Learned estimates of DFT results (not simulated directly)

Formula, Space group, Case, Theory, Remark, Result
CaF2(110) deposited on BaZrN2(001), -, -, ML-r2SCAN+rVV10, this method failed a lab check, interfacial work of separation 0.83 J/m2
IrSiSe(10-2) slab, "P2_1/c, no. 14", from the bulk band edges, ML-DFT-r2SCAN, -, valence band maximum below the vacuum level 5.48 eV
Ca3CuTa2O9, P-3m1, -, ML-DFT-HSE06, -, estimated bandgap 2.64 eV
Y6O(11-20) slab, "R-3, no. 148", -, ML-r2SCAN+rVV10, -, WF 3.14 eV
AgZrTiS4, Imm2, -, ML-DFT-HSE06, -, estimated bandgap 0.55 eV
ZrCuGeSi, "P4/nmm, no. 129", -, ML-DFT-r2SCAN, -, ΔEf -0.52 eV per atom
a-Ga0.04Ge0.25Sb0.23Se0.48, -, -, ML-r2SCAN with HSE06's shift, a learned potential made the glass; this method failed a lab check, estimated Tauc band gap 0.81 eV
Li2CaHfNb2W3O18, P1, -, ML-DFT-r2SCAN, -, bulk modulus B0 107 GPa
ordered WSe1.5S0.5, "P-6m2, no. 187", vacant S site, ML-r2SCAN+rVV10 with HSE06 band edges, further charges may be stable, E(0/-) - E_VBM 0.98 eV
HfNi2Ga, "Cmcm, no. 63", -, ML-DFT-r2SCAN, -, plasma energy ħω_p 4.11 eV
ordered Na0.5Li0.5Ba, "C2/m, no. 12", -, ML-DFT-HSE06, -, estimated bandgap 0.00 eV
Cd5MgO6, "P1, no. 1", -, ML-DFT-r2SCAN, -, effective hole mass 1.67 mₑ
Li2MgH4, Pbam, -, ML-DFT-HSE06, -, estimated bandgap 4.65 eV
Ag2FeGeTe4, "I-42m, no. 121", -, ML-r2SCAN+rVV10, -, bulk modulus B0 48.9 GPa
Mg2Cd3SeS4, "Imm2, no. 44", -, ML-DFT-r2SCAN, -, estimated bandgap 2.03 eV
ZnBr2, "P2_1/c, no. 14", -, ML-PBEsol+U, without LO-TO splitting, highest-frequency Γ mode without LO–TO splitting 241 cm^-1
Cs12MnIr3F28, "Immm, no. 71", -, ML-DFT-r2SCAN, -, effective mass of electrons 25.0 mₑ
Sr(111) on YF3(010) (β-YF3 structure), -, -, ML-r2SCAN+rVV10, this method failed a lab check, interfacial work of separation 0.49 J/m2
Cr(110)/rock salt-type ZrN(001), -, -, ML-r2SCAN+rVV10, this method failed a lab check, interfacial work of separation 2.76 J/m2
BaP3, "C2/m, no. 12", "O-on-P substitution, in the growth that favours it most", ML-r2SCAN+rVV10 with HSE06 band edges, further charges may be stable, energy of defect formation with the Fermi level at the gap centre 2.19 eV
InGaP2(001) covered by ScGa, -, -, ML-DFT-r2SCAN, -, interfacial energy per unit area (γ_int) -0.65 J/m2
LaScO3/La0.5Y0.5Sc0.5Lu0.5O3 on BaSnO3(001), -, -, an ML model of a dielectric-dependent hybrid + SOC, this method failed a lab check, valence band discontinuity ΔEv (positive if higher in LaScO3) -0.22 eV
Zn2ZrO4, "R-3, no. 148", "neutral vacant O site, O-rich", ML-DFT-r2SCAN, -, formation enthalpy 4.89 eV
HfZr2NiAu2In3, Amm2, -, ML-DFT-r2SCAN, -, bulk modulus B0 131 GPa
a-Al0.27S0.73, -, -, ML-DFT-r2SCAN, a learned potential made the glass, dielectric constant κ (static) 7.22
Rh(110) deposited on ZrOS(110), -, -, ML-r2SCAN+rVV10, this method failed a lab check, interfacial work of separation 2.27 J/m2
"NiAl(110) on a K2Te(110) substrate, coincidence cell 2", -, -, ML-r2SCAN+rVV10 with HSE06 band edges, this method failed a lab check, n-type SBH 0.74 eV
bilayer ThNI, -, -, ML-r2SCAN+rVV10, this method failed a lab check, work of adhesion 0.277 J/m2
"NaBr(110) deposited on Si(100), coincidence cell 3", -, -, ML-r2SCAN+rVV10, this method failed a lab check, interfacial work of separation 0.52 J/m2
Na4ZnP2, "P2_1/c, no. 14", -, ML-DFT-HSE06, -, estimated bandgap 1.64 eV
VRu2B, "P2_1/m, no. 11", -, ML-DFT-r2SCAN, -, bulk modulus B0 294 GPa
interface of LaAlxSc1−xO3 (x = 0.25) with K0.5Ag0.5Ta0.25Sb0.75O3 on a (001) BaHf0.25Ti0.75O3 substrate, -, -, an ML model of a dielectric-dependent hybrid + SOC, this method failed a lab check, valence band discontinuity ΔEv (positive if higher in LaAl0.25Sc0.75O3) -0.09 eV